A fitted model's guesses for materials that may not exist

We ran ML-r²SCAN+rVV10 on trigonal Cs$_{2}$Sc$_{4}$O$_{7}$ [P$\bar{3}$1m] and found that its ΔH$_{f}$ is -3.3 eV per atom. When monoclinic Ba$_{3}$Ta$_{3}$Ni$_{2}$Te$_{4}$Pd$_{6}$Au$_{3}$ [Pm] is calculated with ML-r2SCAN meta-GGA, the ΔH$_{f}$ is -0.6 eV per atom.